Estimated by a model fitted to DFT

## HfO2 (Pca21), La on Hf's site next to Se on O's site
ML-HSE06 results
E_bind ((La(Hf)-Se(O)) (q = +3) formed from La(Hf) (q = -1) + Se(O) (q = +4), positive = bound): 1.23 eV